# Properties predicted by machine learning

monoclinic YGaS$_3$ (P2$_1$/c); ML-r2SCAN; heat capacity per unit mass at constant volume and 298 K: 0.44 J/g·K
monoclinic Na$_3$MnB$_3$Mo$_3$O$_{13}$ (C2/c); ML-r2SCAN+U; heat capacity per unit mass at constant volume and 298 K: 0.60 J/g·K
monoclinic MnGeO$_3$ (P2$_1$/c); ML-r2SCAN+U; heat capacity per unit mass at constant volume and 298 K: 0.54 J/g·K
orthorhombic Nd$_3$WO$_6$(AlO$_3$) (Cmcm); ML-r2SCAN; heat capacity per unit mass at constant volume and 298 K: 0.34 J/g·K